Values estimated by a neural network for real and hypothetical materials.

compound, space group, case, theory, remark, result
PbIrY, P-62m, (10-10) surface, ML-r2SCAN, -, surface energy 1.21 J/m2
F-43m GaAs(111)B on Pna21 BeSiN2(010), -, -, ML-r2SCAN+rVV10, this method failed a lab check, interfacial work of separation 1.44 J/m2
stack of two NbCoTe2 monolayers, -, -, ML-r2SCAN+rVV10, this method failed a lab check, work of adhesion 0.372 J/m2
niobium, P6_3/mmc, dilute-limit Ba incorporation, ML-r2SCAN, -, enthalpy of solution from the pure element 4.20 eV
KNbO3/Ba0.5Pb0.5HfO3 heterojunction on a (001) YLuO3 substrate, -, -, an ML model of a dielectric-dependent hybrid+SOC, this method failed a lab check, CBO (Ba0.5Pb0.5HfO3 relative to KNbO3) 1.67 eV
Cu(001) on Pt2Si(100) (ThH2 structure), -, -, ML-r2SCAN+rVV10, this method failed a lab check, interfacial work of separation 3.22 J/m2
C17H16O3, R3m, -, ML-r2SCAN, -, mean κ_lat at room temperature with no phonon–isotope scattering (r2SCAN phonon BTE) 1.33 W m-1 K-1
ErBeAl, P63mc, (0001) surface, ML-r2SCAN, -, WF 2.77 eV